# Output of a DFT surrogate for materials that may not exist (not first-principles results)

formula	method	remark	result
SrZrO3/NaTaO3 on BiScO3(001)	an ML model of a dielectric-dependent hybrid+SOC	this method failed a lab check	E_c(NaTaO3) - E_c(SrZrO3) -1.50 eV
non-crystalline B29.5Li11.6Al3.6O55.4	ML-r²SCAN with HSE06's shift	a learned potential made the glass; this method failed a lab check	estimated optical band gap E_g from the Tauc plot 7.39 eV